Surrogate-model predictions

Formula	Space group	Case	Theory	Remark	Result
cuprite Cu2O	-	one In atom in place of a host Cu atom immediately neighbouring substitutional N on the O site	ML-HSE06	shallow levels aren't counted	E(0/-1) − E_VBM 1.99 eV
4H-SiC	P63mc	complex of the C monovacancy and a single Au atom replacing Si at nearest-neighbour separation	ML-estimated HSE06	-	binding energy for E_F pinned at mid-gap 3.84 eV
h-BN	P63/mmc	1NN complex of La at a site normally held by B with Ni on the B sublattice	ML-predicted HSE06	shallow levels aren't counted	location of ε(-2/-3) above the valence band edge 5.41 eV
YOF	R-3m	interstitial sulfur diffusion, rhombohedral, charge 0	ML-predicted r2SCAN	-	rate-limiting migration barrier 1.09 eV
MgO	Fm-3m	Cd_Mg-Li_i pair	estimated HSE06	-	E_B (neutral) 0.82 eV
rutile SnO2	-	first-neighbour pair formed by Si occupying one O site and a single Y atom replacing Sn	ML-predicted HSE06	-	binding energy (positive if they attract) (Si_O(+4) + Y_Sn(-1) → Si_O–Y_Sn(+3)) 2.42 eV
diamond	-	+1 state of interstitial Pd	ML-estimated r2SCAN	-	kinetic barrier to long-range diffusion 2.57 eV
zinc-blende ZnTe	-	Sc_Zn-H_i pair	surrogate HSE06	shallow levels aren't counted	location of ε(+2/0) above the valence band edge 0.69 eV
tetragonal SnO	-	C at an interstitial site immediately neighbouring the Te-on-O substitution	estimated HSE06	shallow levels aren't counted	E(+2/0) − E_VBM 0.49 eV
β-Si3N4	-	0 state of Ti(i)	surrogate r2SCAN	-	kinetic barrier to long-range diffusion 0.56 eV
wurtzite GaN	-	Ga on N's site next to O on N's site	estimated HSE06	-	stabilization energy of the pair in Ga_N(+2) + O_N(+1) → Ga_N–O_N(+3) -0.74 eV
HfZrO4	Pc	Re on the Zr sublattice and the Ga-on-Hf substitution on neighbouring sites, an ordered alloy	ML-estimated HSE06	shallow levels aren't counted	ε(0/-1) referenced to the valence band edge 3.82 eV
wurtzite AlN	P63mc	Se_N substitutional defect immediately neighbouring an extra H atom between lattice sites	ML-HSE06	shallow levels aren't counted	transition level below conduction band (+2/0) 2.99 eV
monoclinic ZrO2	-	C on O's site next to C on Zr's site	ML-HSE06	-	fixed-charge binding energy for C_O(-2) + C_Zr(0) → C_O–C_Zr(-2) 2.47 eV
germanium	-	Al on the Ge site next to a Co atom at an interstitial site	ML-predicted HSE06	-	binding energy of the 0 complex 0.5 eV
sapphire (Al2O3)	-	Mg on Al's site next to Mn on Al's site	ML-HSE06	shallow levels aren't counted	(+2/+1) level measured from the valence band maximum 0.25 eV
beta-Ga2O3	C2/m	Mo at a site normally held by Ga and the Al_Ga substitutional defect on neighbouring sites	ML-estimated HSE06	shallow levels aren't counted	(+1/0) level measured from the valence band maximum 3.13 eV
wurtzite ZnO	-	Y_Zn substitution next to a carbon interstitial	ML-estimated HSE06	-	neutral binding energy 0.28 eV
monoclinic HfO2	P21/c	B_Hf substitution next to B in place of one Hf atom	surrogate HSE06	shallow levels aren't counted	E(+2/+1) − E_VBM 0.84 eV
zinc-blende GaAs	-	nearest-neighbor pair of a Mn atom at an interstitial site and Mg at a Ga site	surrogate HSE06	-	binding energy when E_F lies at the valence band's top 0.87 eV
hexagonal La2O3	-	carbon interstitial beside a Cl_O substitution	ML-HSE06	-	charge-conserving binding energy for Cl_O(0) + C_i(-2) → Cl_O–C_i(-2) 0.53 eV
zinc-blende InP	-	Al_In-S_P pair	estimated HSE06	-	binding energy (attraction positive) for Al_In(0) + S_P(+1) → Al_In–S_P(+1) -0.06 eV
fluorite CaF2	-	complex of a C_i interstitial and a Li atom at an interstitial site	ML-HSE06	-	defect-pair binding energy for C_i(0) + Li_i(+1) → C_i–Li_i(+1) 0.37 eV
alpha-quartz SiO2	P3221	extra, interstitial potassium atom beside a copper atom at an interstitial site	ML-estimated HSE06	shallow levels aren't counted	+2/0 level relative to the VBM 4.43 eV
BAs	-	Mn on B moving with a neighbouring V_B in charge state -2, zinc-blende	ML-predicted r2SCAN	-	migration barrier 3.38 eV
GeO2	P42/mnm	molybdenum hopping via vacancies, rutile, on Ge's site, paired with a vacancy of Ge, charge -2	estimated HSE06	-	migration energy 3.44 eV
sinoite (Si2N2O)	-	substitutional N on the Si sublattice beside an In atom occupying a Si site	ML-HSE06	shallow levels aren't counted	E(0/-1) − E_VBM 3.03 eV
bulk 2H-WS2	-	C_i-Mn_i complex	ML-predicted HSE06	-	binding energy (positive if they attract) (C_i(-1) + Mn_i(0) → C_i–Mn_i(-1)) 2.29 eV
zinc-blende AlAs	F-43m	F on As's site next to interstitial Fe	ML-predicted HSE06	-	neutral-state association energy 1 eV
diamond cubic Si	Fd-3m	Ag on Si's site next to Ru on Si's site	surrogate HSE06	-	neutral binding energy 2.08 eV
2H-MoS2	P63/mmc	first-neighbour pair formed by substitutional W on the Mo site and interstitial Na	ML-estimated HSE06	-	binding energy (positive if they attract) (W_Mo(0) + Na_i(+1) → W_Mo–Na_i(+1)) -0.1 eV
LaAlO3	R-3c	interstitial I atoms in the +1 charge state, rhombohedral	ML-estimated HSE06	-	hopping barrier for long-range diffusion 1.44 eV